{"formula": "Pb3U9K14CO39", "sg": "P-3m1, trigonal", "case": "V_O^0, O-rich chemical potentials", "xc": "ML-r²SCAN", "ΔE_f [eV]": 1.10}
{"formula": "V4Ag2S11", "sg": "C2/m, monoclinic", "case": "Vac_S^0, S-rich chemical potentials", "xc": "ML-r2SCAN+rVV10", "ΔE_f [eV]": 0.36}